Estimated by a model fitted to DFT

compound	symmetry	system	method	remark	result
monoclinic hafnium oxide	-	P-on-O substitution adjacent to a H interstitial defect	ML-hybrid DFT (HSE06)	shallow levels aren't counted	transition level above valence band (+8/+6) 0.85 eV
α-alumina	R-3c, No. 167	Fe-on-Al substitution adjacent to a La-on-Al substitution	ML-estimated hybrid DFT (HSE06)	-	binding energy (positive if they attract) (Fermi level at the valence band's top) -0.5 eV
3C-SiC	F-43m	Be on Si's site next to Bi on Si's site	surrogate hybrid DFT (HSE06)	shallow levels aren't counted	transition level above valence band (0/-1) 0.8 eV
AlN (aluminum nitride)	-	Sn-on-Al substitution adjacent to a Na interstitial defect	ML-hybrid DFT (HSE06)	shallow levels aren't counted	transition level above valence band (0/-1) 5.42 eV